Note: every value here is a machine-learned estimate of the named method's result; none was calculated or measured. Some random noise has been added.

In the ML-predicted r2SCAN+rVV10 description of Ba(110) bonded to rock salt-structured VC(110) with a sheet density of 1.3e15 Zr atoms per cm² in between (remark: this method has passed no lab check, and failed one on pairs that react), the separation energy per unit area (after relaxation, impurity kept on the side that minimizes the energy) is about 1.6 J m-2.
Checked the ML-predicted DFT (r2SCAN) interfacial segregation energy (energy at the preferred interface site, taking the semiconductor interior as zero) for the In_Si substitutional defect at the interface of GdSi2 (ThSi2 type) on Si(110) (remark: an idealized interface) and got -1.4 eV.
For Cl on O's site next to interstitial Mo in anatase TiO2 (I41/amd), the ML-predicted hybrid DFT (HSE06) Eb (> 0 is attractive) for neutral pair from neutral constituents is about 0.0 eV.
For the As2Be2V cluster in Si (remark: all defects neutral), the ML-predicted hybrid DFT (HSE06) total binding energy is 6.65 eV.
ML-predicted hybrid DFT (HSE06) binding energy (positive if they attract) (between neutral defects) for As on O's site next to interstitial Hf in α-Al2O3 (R-3c): 6.4 eV.
Result for a single Ru interstitial where Ru (hcp) meets Ge(100) (remark: an idealized interface), ML-predicted DFT (r2SCAN) level, best-site segregation energy: -2.4 eV.
With the ML-predicted DFT (r2SCAN) functional, the relaxed separation work (lower of the values for leaving the impurity on the film or on the substrate) for the Ga(010)/Al2O3(01-12) (corundum type) junction incorporating F at an areal density of 5.1 nm^-2 (remark: not checked against measurements) works out to about 1.1 J m-2.
The ML-predicted hybrid DFT (HSE06) value of the binding energy E_b for neutral pair from neutral constituents (> 0 is attractive) for hydrogen incorporated on the oxygen sublattice neighboring the boron interstitial in cubic yttria (Ia-3) is 2.2 eV.
Turning to the complex formed by a substitutional lithium impurity at the zinc site and the zirconium interstitial in wurtzite ZnO (P6_3mc, hexagonal), the ML-predicted hybrid DFT (HSE06) binding energy E_b (positive means attraction) for neutral pair from neutral constituents amounts to 4.5 eV.
